Predictions of a model fitted to DFT for possibly hypothetical materials (not simulated directly)

rhombohedral Bi2Se3(0001) on a cubic LaAlO3(100) substrate, fit 2 by ML-r2SCAN+rVV10 with HSE06 band edges → valence offset (film less substrate) 0.96 eV
orthorhombic Sc7AlSnPt6Rh2 in Immm by ML-r²SCAN → plasma frequency 3.91 eV
Sr13Al2B6Rh8 in R-3m by ML-r²SCAN → plasma frequency 1.92 eV
RbNa4Br5 in C2/m by ML-r2SCAN+rVV10 → hole mass 2.66 m_e
a-Ta–Sb–Se–S (24 at.% Ta, 26 at.% Sb, 21 at.% Se and 29 at.% S) by ML-r2SCAN with HSE06's shift (remark: a learned potential made the glass; this method failed a lab check) → estimated Tauc gap 1.48 eV
hexagonal CdS(11-20) on an orthorhombic CrSBr(001) substrate by ML-r2SCAN+rVV10 with HSE06 band edges → valence offset (film less substrate) 0.40 eV
BeAlMoO4 in Pnma by ML-r²SCAN → hole mass 5.6 m_e
trigonal MgV2O6(01-12) surface in P3 by ML-r²SCAN → surface energy 0.65 J/m²
ScAs on GaAs(001) by ML-r²SCAN → interface energy 0.99 J/m²
Ta3VRu2 in P4/mmm by ML-r²SCAN → plasma frequency 3.56 eV
rhombohedral BaBi2O6(0001) surface in R3, from the bulk band edges by ML-HSE06 → ionization potential 5.99 eV
hexagonal ZnIn2Fe2O7 in P63mc, temperature: 300 by ML-r²SCAN → mean lattice thermal conductivity with one isotope of each element at 300 K by the Boltzmann equation in r2SCAN 13.2 W/(m K)